Values estimated by a neural network for possibly hypothetical materials:

Within ML-PBEsol, the (001) Be2Ta2O7 surface (P-1, No. 2) is found to have a surface energy of 0.84 J/m2. The (10-3) surface of NiSn(PO4)2 (P21/m) was studied in ML-r²SCAN+U+rVV10, where its surface energy equals 0.94 J/m2.